{"formula": "C₂H₆ClN₅O₄ (011̄) surface", "sg": "P1̄", "xc": "ML-r2SCAN+rVV10", "IP [eV]": 7.05}